Neural-network predictions for real and hypothetical materials

interface between MnCoSi and Si (111)
functional: ML-r²SCAN
interface energy: 2.3 J/m²

interface between Ir2Si and InAs (100)
functional: ML-r²SCAN
interface energy: 1.1 J/m²

interface between YGa2 and Cd2SeTe (001)
functional: ML-r²SCAN
interface energy: -0.3 J/m²

interface between AuGa and H-terminated diamond (100)
functional: ML-r²SCAN
interface energy: 0.9 J/m²

interface between TiB2 and InAlAs2 (001)
functional: ML-r²SCAN
interface energy: 2.2 J/m²

interface between Hf2Ga3 and In2AsP (001)
functional: ML-r²SCAN
interface energy: 0.4 J/m²

interface between ZrNi and Cd2SeTe (110)
functional: ML-r²SCAN
interface energy: 0.1 J/m²

interface between Hf and AlAs (001)
functional: ML-r²SCAN
interface energy: 0.0 J/m²

interface between La3S4 and AlN (10-10)
functional: ML-r²SCAN
interface energy: 1.9 J/m²

interface between HfSi and diamond (100)
functional: ML-r²SCAN
interface energy: 3.6 J/m²

TiS on Si(001), with segregated Sc
functional: ML-r²SCAN
interface energy: 0.8 J/m²

Pd2B on N-terminated diamond(110)
functional: ML-r²SCAN
interface energy: 5.1 J/m²

Ba on Ga2AsSb(001)
functional: ML-r²SCAN
interface energy: -2.5 J/m²

interface between YRh5 and Ge (111)
functional: ML-r²SCAN
interface energy: -1.6 J/m²

interface between CaSi2 and β-Ga2O3 (001)
functional: ML-r²SCAN
interface energy: -2.5 J/m²

interface between LaZn and H-terminated diamond (100)
functional: ML-r²SCAN
interface energy: 1.0 J/m²